Within ML-r²SCAN, AgMgLi₂ [F4̄3m, cubic] is found to have a plasma frequency of 7.53 eV. Within ML-r²SCAN+U+rVV10 and HSE06, W₂Cs₃Br₉ [P6₃/mmc, hexagonal] is found to have a high-frequency dielectric constant ε_∞ of 3.51. Au₁₂Ag₄Cu₂Ca₆Sr₃(100) surface [Cmc2₁, orthorhombic] was studied in ML-r²SCAN, where its E_vac − E_F equals 3.43 eV. The V_Sn⁰ defect in SnPt₆La₂ [P3̄m1, trigonal] (Sn-rich growth conditions) was studied in ML-r²SCAN, where its defect formation energy equals 2.03 eV.